Surrogate-model predictions

a film of LaSe (100) [Fm-3m] on Ga2O3 (100) [C2/m] was studied in ML-estimated r2SCAN+rVV10 (remark: this method failed a lab check: work of separation), where its interfacial work of separation equals 0.88 J/m2. Within ML-estimated r2SCAN+rVV10, a film of SrS (100) [Fm-3m] on CaAgAs (10-10) [P-62m] is found to have an interfacial work of separation of 0.8 J/m2.